Learned estimates of DFT results for possibly hypothetical materials (not first-principles results)

ML-r2SCAN+rVV10 run on La8As3S4Se (R-3m) finished: width of the hyperbolic region = 0.00 eV
ML-r²SCAN run on Au7Al5 (C2/m) finished: width of the hyperbolic region = 0.00 eV
ML-r²SCAN run on GaIrDy (Pnma) finished: width of the hyperbolic region = 0.00 eV
ML-r²SCAN run on ordered Hf0.5Zr0.5VP (I4mm) finished: width of the hyperbolic region = 0.00 eV
ML-r²SCAN run on Zn4CuSn (C2/m) finished: width of the hyperbolic region = 0.00 eV
ML-r²SCAN run on In8CoMg2 (P4/mmm) finished: width of the hyperbolic region = 0.00 eV
ML-r²SCAN run on Pt3PdBa2Sb4 (P-4m2) finished: width of the hyperbolic region = 0.00 eV
ML-r²SCAN run on YScHf (Cmcm) finished: width of the hyperbolic region = 0.00 eV
ML-r²SCAN run on AlMgSr (P2_1/c) finished: width of the hyperbolic region = 0.00 eV
ML-r²SCAN run on Pd5Mg4Sb (P4/mmm) finished: width of the hyperbolic region = 0.00 eV
ML-r²SCAN run on BaCeRh2 (P4/mmm) finished: width of the hyperbolic region = 0.00 eV
ML-r²SCAN run on MgPd2P (Cmcm) finished: width of the hyperbolic region = 0.00 eV
ML-r²SCAN run on Al8Mn4Yb (Pc) finished: width of the hyperbolic region = 0.00 eV
ML-r²SCAN run on Ni9ZrLa6Ge2 (Fmmm) finished: width of the hyperbolic region = 0.00 eV
ML-r²SCAN run on Cu6Ga9Er4Y2 (P4bm) finished: width of the hyperbolic region = 0.00 eV
ML-r²SCAN run on WHfSi4 (C2/m) finished: width of the hyperbolic region = 0.00 eV
ML-r²SCAN run on Al5Co6Cr (Cmmm) finished: width of the hyperbolic region = 0.00 eV
ML-r²SCAN run on La2PtN2 (C2/m) finished: width of the hyperbolic region = 0.00 eV
ML-r²SCAN run on Cr3Cu5 (P4/mmm) finished: width of the hyperbolic region = 0.00 eV
ML-r²SCAN run on ordered Mg0.25Zn0.75Pd (P4/mmm) finished: width of the hyperbolic region = 0.00 eV
ML-r²SCAN run on GeMo5Pd6 (Cmmm) finished: width of the hyperbolic region = 0.00 eV
ML-r²SCAN run on Sn4SrMg (Imm2) finished: width of the hyperbolic region = 0.00 eV
ML-r²SCAN run on Ir9Hf2C (P4/mmm) finished: width of the hyperbolic region = 0.00 eV
ML-r²SCAN run on Nb2LaO6 (Pmma) finished: width of the hyperbolic region = 0.84 eV
ML-r²SCAN run on Mo2NbSi6 (Pmm2) finished: width of the hyperbolic region = 0.00 eV
ML-r²SCAN run on Y3ZnSbPd13 (R3) finished: width of the hyperbolic region = 0.00 eV
ML-r²SCAN run on Fe3In12Ti3Pr2 (P-3m1) finished: width of the hyperbolic region = 0.00 eV
ML-r²SCAN run on Zr6MnAl2 (P-62m) finished: width of the hyperbolic region = 0.00 eV
ML-r²SCAN run on Pt3BiO8 (P6_3mc) finished: width of the hyperbolic region = 0.03 eV
ML-r²SCAN run on CaY2N (Cmcm) finished: width of the hyperbolic region = 0.00 eV
ML-r²SCAN run on AlPt6Ba2Ge (C2/m) finished: width of the hyperbolic region = 0.00 eV
ML-r²SCAN run on Sr2ZrSiGe8 (P-4m2) finished: width of the hyperbolic region = 0.01 eV